| Crystal | Method | Remark | Density (d) [g/cc] |
|---|---|---|---|
| Fe–Al–Si glass (60 at.% Fe, 17 at.% Al and 23 at.% Si) | ML-DFT-r2SCAN | a learned potential made the glass | 6.05 |
| amorphous In–Ag–Se (31 at.% In, 15 at.% Ag and 54 at.% Se) | ML-r2SCAN+rVV10 | a learned potential made the glass | 6.11 |